Estimated by a model fitted to DFT

When a GeTe(11-20) [R3m]/BaNb₂O₆(010) [C222₁] stack is calculated with ML-r2SCAN+rVV10, the separation work is 0.6 J/m2.

We ran ML-r2SCAN+rVV10 on P4/mmm CuAu(110) on Pnma SrCaSn(100) (remark: this method failed a lab check: work of separation) and found that its separation work is 1.5 J/m2.

When a NiSb₂(101) [Pnnm]/LaZn₅(0001) [P6/mmm] stack is calculated with ML-r2SCAN+rVV10, the separation work is 1.8 J/m2.

When Ti-ended tetragonal perovskite-structured PbTiO₃(100) with a Ce(001) overlayer is calculated with ML-r2SCAN+rVV10 (remark: this method failed a lab check: a work of adhesion's change between two substrates), the ideal work of separation (W_sep) is 2.6 J/m2.

When Pm-3m AuZn(111) on Fdd2 Sr3P4(010) is calculated with ML-r2SCAN+rVV10 (remark: this method failed a lab check: work of separation), the separation work is 1.4 J/m2.

When P63/m Ti3Se4(10-10) on P-3m1 HfTe2(0001) is calculated with ML-r2SCAN+rVV10, the separation work is 0.8 J/m2.

When a ZrGe(001) [Pnma]/PtGe(011) [Pnma] stack is calculated with ML-r2SCAN+rVV10, the separation work is 1.9 J/m2.

We ran ML-r2SCAN+rVV10 on Pm-3m VIr3(111) on P63/mmc InSe(0001) (remark: this method failed a lab check: work of separation) and found that its separation work is 1.1 J/m2.

When P3112 V6C5(0001) on P63/mmc Ti2InN(0001) is calculated with ML-r2SCAN+rVV10, the separation work is 6.2 J/m2.

We ran ML-r2SCAN+rVV10 on a Co₂MnSn(100) [Fm-3m]/SrF₂(111) [Fm-3m] stack (remark: this method failed a lab check: work of separation) and found that its separation work is 0.8 J/m2.

We ran ML-r2SCAN+rVV10 on a Lu(10-10) [P6₃/mmc]/ZrO₂(100) [P4₂/nmc] stack (remark: this method failed a lab check: work of separation) and found that its separation work is 2.8 J/m2.

When Fm-3m Rb2TeCl6(111) on Pbcm TlF(001) is calculated with ML-r2SCAN+rVV10, the separation work is 0.2 J/m2.